Machine-learning estimates, not calculations

We ran ML-predicted r²SCAN+rVV10 on orthorhombic PbBr2(100) with a cubic HoTe(100) overlayer (remark: this method failed a lab check: work of separation) and found that its work of interfacial separation is 0.7 J/m^2.